These calculated values have been blurred a little, so none is exact

* monoclinic HfO2, complex of a vacant O site and the Ca-on-Hf substitution at nearest-neighbour separation: approximate HSE06 (remark: the host may rearrange around Ca_Hf(0)) neutral binding energy 6.82 eV